## a-La$_{0.6}$P$_{0.4}$S$_{1.9}$ in contact with 4H-SiC
ML-r2SCAN with hybrid band edges results
remark: a learned potential made the glass; this method failed a lab check
electron tunneling barrier: 0.89 eV

## amorphous Mg0.8Ga0.2O1.1 on InGaAs2
ML-r2SCAN with hybrid band edges results
remark: a learned potential made the glass; this method failed a lab check
electron tunneling barrier: 1.90 eV

## a-Ho$_{2}$O$_{3}$ in contact with Ga$_{2}$AsSb
ML-r2SCAN with hybrid band edges results
remark: a learned potential made the glass; this method failed a lab check; 4f levels left out
electron tunneling barrier: 2.15 eV

## a-Al$_{0.8}$Sn$_{0.2}$O$_{1.6}$ in contact with 3C-SiC
ML-r2SCAN with hybrid band edges results
remark: a learned potential made the glass; this method failed a lab check
electron tunneling barrier: 0.78 eV

## a-NErO$_{3}$ in contact with GaN
ML-r2SCAN with hybrid band edges results
remark: a learned potential made the glass; this method failed a lab check; 4f levels left out
electron tunneling barrier: 1.51 eV

## a-Si$_{0.8}$Al$_{0.2}$O$_{1.9}$ in contact with Ge
ML-r2SCAN with hybrid band edges, after melting in r2SCAN results
remark: this method failed a lab check
electron tunneling barrier: 4.37 eV

## a-Ca$_{0.9}$Si$_{0.1}$O$_{1.1}$ in contact with 4H-SiC
ML-r2SCAN with hybrid band edges results
remark: a learned potential made the glass; this method failed a lab check
electron tunneling barrier: -0.25 eV

## amorphous Nb1O1.52N0.65 on InAs
ML-r2SCAN with hybrid band edges results
remark: a learned potential made the glass; this method failed a lab check
electron tunneling barrier: 1.53 eV

## amorphous Ba2O3 on monolayer WSe2
ML-r2SCAN with hybrid band edges results
remark: a learned potential made the glass; this method failed a lab check
electron tunneling barrier: 2.43 eV

## a-Dy$_{0.8}$Hf$_{0.2}$O$_{1.6}$ in contact with 4H-SiC
ML-r2SCAN with hybrid band edges results
remark: a learned potential made the glass; this method failed a lab check; 4f levels left out
electron tunneling barrier: 0.03 eV

## a-B$_{0.7}$Ga$_{0.3}$O$_{1.5}$ in contact with 4H-SiC
ML-r2SCAN with hybrid band edges results
remark: a learned potential made the glass; this method failed a lab check
electron tunneling barrier: 1.51 eV

## amorphous Ti0.7Sc0.3O1.85 on monolayer WS2
ML-r2SCAN with hybrid band edges results
remark: a learned potential made the glass; this method failed a lab check
electron tunneling barrier: 0.44 eV